Q: What does ML-r²SCAN give for La deposited on amorphous ZrO2, interfacial oxygen 7 nm⁻² (remark: a learned potential made the glass; this method failed a lab check)?
A: The effective work function is 3.54 eV.

Task: estimate the ML-r²SCAN result for HfSc deposited on amorphous ZrO2 (remark: a learned potential made the glass; this method failed a lab check).
Answer: effective work function 3.63 eV